Estimated by a model fitted to DFT

ML-estimated r2SCAN+rVV10 run on film of Hf2N2S(0001) (P-3m1) on Cs2PtCl6(111) (Fm-3m) finished: work of separation (WoS) = 0.44 J/m2